Machine-learning estimates, not calculations

4H-silicon carbide in P6₃mc, No. 186, complex formed by a silver dopant on a carbon site and a phosphorus dopant on a silicon site / ML-HSE06 / binding energy (energy cost of separating the pair) for (Ag_C-P_Si)⁻ from Ag_C²⁻ + P_Si⁺ 2.06 eV
Si₂N₂O (disilicon dinitride oxide) in Cmc2₁, No. 36, complex formed by a chlorine dopant on an oxygen site and a vacancy on the silicon sublattice / ML-estimated HSE06 / binding energy (energy cost of separating the pair) for Fermi energy at mid-gap 4.61 eV
β-gallium oxide, complex formed by a barium dopant on a gallium site and an iron dopant on a gallium site / ML-estimated HSE06 (remark: shallow levels aren't counted) / (+/0) defect level above the top of the valence band 0.95 eV
bixbyite yttrium oxide, complex formed by a nitrogen dopant on an oxygen site and a nitrogen dopant on an oxygen site / ML-estimated HSE06 / binding energy (energy cost of separating the pair) for (N_O-N_O)³⁺ from N_O⁺ + N_O²⁺ 3.44 eV
w-aluminum nitride, complex formed by an iron dopant on an aluminum site and a hafnium dopant on an aluminum site / ML-predicted HSE06 / binding energy (energy cost of separating the pair) for (Fe_Al-Hf_Al)⁻ from Fe_Al⁻ + Hf_Al⁰ 0.7 eV
silicon-I, complex formed by gold at a substitutional site and platinum at a substitutional site / ML-predicted HSE06 (remark: shallow levels aren't counted) / (+/0) defect level above the top of the valence band 0.31 eV
GeO2 in P42/mnm, N migration by the interstitial mechanism, rutile, charge +2 / ML-estimated r2SCAN / migration barrier 1.26 eV
tetragonal zirconia, silver hopping between interstitial positions, charge state +1 / ML-estimated r2SCAN / migration barrier 1.63 eV
α-quartz silica, complex formed by a magnesium dopant on a silicon site and a niobium dopant on a silicon site / estimated HSE06 / binding energy (energy cost of separating the pair) for Fermi energy at mid-gap 2.48 eV
monoclinic hafnium oxide, complex formed by a potassium dopant on a hafnium site and a titanium dopant on a hafnium site / estimated HSE06 / binding energy (energy cost of separating the pair) for (K_Hf-Ti_Hf)⁴⁻ from K_Hf³⁻ + Ti_Hf⁻ -0.25 eV
hafnon (hafnium silicate), complex formed by an aluminum dopant on a hafnium site and a silicon-on-hafnium antisite / ML-estimated HSE06 / binding energy (energy cost of separating the pair) for Fermi energy at the conduction band edge -0.24 eV
hexagonal gallium nitride, complex formed by a phosphorus dopant on a nitrogen site and an yttrium dopant on a gallium site / ML-HSE06 / binding energy (energy cost of separating the pair) for Fermi energy at mid-gap -0.44 eV
CuAu-I ordered InGaAs₂ in P4̄m2, No. 115, complex formed by chlorine in an interstitial position and an indium self-interstitial, an ordered alloy / surrogate HSE06 / binding energy (energy cost of separating the pair) for neutral pair from neutral constituents 1.14 eV
zincblende aluminum arsenide, complex formed by a fluorine dopant on an arsenic site and a tin dopant on an aluminum site / surrogate HSE06 / binding energy (energy cost of separating the pair) for neutral pair from neutral constituents 1.5 eV
zincblende gallium phosphide, complex formed by an indium dopant on a gallium site and a nickel dopant on a gallium site / ML-estimated HSE06 / binding energy (energy cost of separating the pair) for (In_Ga-Ni_Ga)⁻ from In_Ga⁰ + Ni_Ga⁻ 0.01 eV
β-Si3N4 in P63/m, C on Si's site next to C on Si's site / ML-predicted HSE06 (remark: shallow levels aren't counted) / (2-/4-) defect level above the top of the valence band 4.86 eV
HfZrO4 in Pc, Mn on Hf's site next to Ti on Hf's site, an ordered alloy / ML-estimated HSE06 (remark: shallow levels aren't counted) / (2+/+) defect level above the top of the valence band 0.59 eV
h-boron nitride, complex formed by a sulfur dopant on a nitrogen site and iron in an interstitial position / ML-HSE06 / binding energy (energy cost of separating the pair) for (S_N-Feᵢ)⁺ from S_N⁺ + Feᵢ⁰ 0.41 eV
InGaZnO4 in P2/m, P on O's site next to a vacancy of In, an ordered alloy / ML-HSE06 (remark: shallow levels aren't counted) / (2+/+) defect level above the top of the valence band 2 eV
α-Al2O3 in R-3c, Be on Al's site next to C on O's site / estimated HSE06 / binding energy (energy cost of separating the pair) for (Be_Al-C_O)⁻ from Be_Al⁻ + C_O⁰ 0.27 eV
C (carbon) in Fd3̄m, No. 227, complex formed by oxygen at a substitutional site and a carbon self-interstitial / surrogate HSE06 / binding energy (energy cost of separating the pair) for (O_C-Cᵢ)⁰ from O_C⁰ + Cᵢ⁰ 5.34 eV
rhombohedral yttrium oxyfluoride, tin hopping between interstitial positions, charge state +4 / ML-r2SCAN / migration barrier 2.62 eV
hexagonal lanthanum oxide in P3̄m1, No. 164, complex formed by a titanium dopant on a lanthanum site and hydrogen in an interstitial position / ML-HSE06 / binding energy (energy cost of separating the pair) for (Ti_La-Hᵢ)²⁺ from Ti_La⁺ + Hᵢ⁺ 0.5 eV
rocksalt magnesium oxide, complex formed by a scandium dopant on a magnesium site and chromium in an interstitial position / estimated HSE06 / binding energy (energy cost of separating the pair) for (Sc_Mg-Crᵢ)²⁺ from Sc_Mg⁺ + Crᵢ⁺ -0.36 eV